Values estimated by a neural network (not calculations).

We ran an ML model of the study of adsorption in HSE06 (starting from r²SCAN's structures) on a (11-20)-oriented rhombohedral Fe4CoAl2 surface in R-3m and found that its chlorine adsorption energy calculated with the HSE06 hybrid functional is -1.6 eV.

We ran ML-r2SCAN on the (11-3) surface of Hf4CoNiAs2 in Pm and found that its adsorption energy E_ads of H at the r2SCAN level is -1.2 eV.

We ran an ML model of the study of adsorption in HSE06+D4 (starting from r²SCAN's structures) on a (1 0 -1)-oriented monoclinic Nb2S surface in C2/m and found that its energy of adsorption of sulfur from D4-corrected HSE06 is -1.9 eV.

When a (1 1 2)-oriented orthorhombic ScCu2Ga3 surface in Immm is calculated with ML-RPBE, the DFT-RPBE adsorption energy E_ads of C is 2.8 eV.

When a (10-12)-oriented hexagonal TaRu3 surface in P-6m2 is calculated with an ML model of the study of adsorption in HSE06+D4 (starting from r²SCAN's structures), the energy of adsorption of hydrogen from D4-corrected HSE06 is -1.0 eV.

We ran ML-r2SCAN on a (1 1 1)-oriented tetragonal Pd3Pt2Cu surface in P4/mmm and found that its energy of adsorption of NO (r²SCAN meta-GGA) is 0.0 eV.

We ran ML-RPBE on a (1 0 0)-oriented tetragonal Pd3Bi surface in P4_2/n and found that its DFT-RPBE adsorption energy E_ads of H is -0.1 eV.

We ran an ML model of the study of adsorption in HSE06+D4 (starting from r²SCAN's structures) on a (1 1 0)-oriented orthorhombic MnCuP2 surface in Pmc2_1 and found that its adsorption energy E_ads of H2O calculated using HSE06 with the D4 dispersion correction is -0.4 eV.

We ran ML-RPBE on a (1 0 1)-oriented tetragonal LaNiRhGe2 surface in P4/nmm and found that its DFT-RPBE adsorption energy E_ads of C is 2.7 eV.

When a (1 1 4)-oriented tetragonal LiRh4Co3 surface in I4/mmm is calculated with an ML model of the study of adsorption in HSE06 (starting from r²SCAN's structures), the fluorine adsorption energy calculated with the HSE06 hybrid functional is -0.6 eV.

We ran ML-r2SCAN on a (0 1 0)-oriented orthorhombic Sc2GeSe surface in Cmcm and found that its adsorption energy E_ads of O at the r2SCAN level is -0.4 eV.

When the (111) surface of BaY5Zn6 in Cmmm is calculated with an ML model of the study of adsorption in HSE06 (starting from r²SCAN's structures), the hydrogen adsorption energy calculated with the HSE06 hybrid functional is -0.8 eV.

We ran ML-RPBE on a (1 0 0)-oriented tetragonal Co2ZnGa5 surface in P4_2/m and found that its DFT-RPBE adsorption energy E_ads of C is 2.8 eV.

We ran an ML model of the study of adsorption in HSE06 (starting from r²SCAN's structures) on the (111) surface of Y8Si7CO28 in Cm and found that its NH3 adsorption energy (HSE06) is -1.5 eV.

We ran ML-r2SCAN on a (2 3 1)-oriented tetragonal Ti4NbNi4Ge4 surface in I4/m and found that its adsorption energy E_ads of O at the r2SCAN level is -2.7 eV.

When a (0 1 0)-oriented orthorhombic Pb2TiS4 surface in Pbam is calculated with ML-RPBE, the DFT-RPBE adsorption energy E_ads of H is 0.5 eV.